Crystal & Symmetry & Functional & Result \\
\hline
TiPtCuAl & F-43m & ML-r2SCAN meta-GGA & unscreened plasma frequency 2.40 eV \\
FeLa$_{10}$Nb$_4$Ni & No. 216 & ML-r2SCAN meta-GGA & unscreened plasma frequency 1.75 eV \\
Fe$_{14}$Mg$_2$Si$_3$Sn$_{12}$ & No. 139 & ML-r²SCAN, from the Fermi surface & ⟨ħω_p⟩ 1.94 eV \\
Br$_4$EuLa & No. 15 & ML-r²SCAN+rVV10 & unscreened plasma frequency 0.29 eV \\